formula & functional & remark & result \\
\hline
BaHf₀.₅Ge₀.₅O₃/La₀.₅Bi₀.₅Ga₀.₂₅Sc₀.₇₅O₃ grown on K₀.₅Ag₀.₅TaO₃(001) & an ML model of a dielectric-dependent hybrid + SOC & this method failed a lab check & conduction band discontinuity ΔEc (positive if higher in La₀.₅Bi₀.₅Ga₀.₂₅Sc₀.₇₅O₃) -1.3 eV \\
K₀.₅Ag₀.₅NbO₃/YLuO₃ grown on SrTiO₃(001) & an ML model of a dielectric-dependent hybrid + SOC & this method failed a lab check & conduction band discontinuity ΔEc (positive if higher in YLuO₃) 3.9 eV \\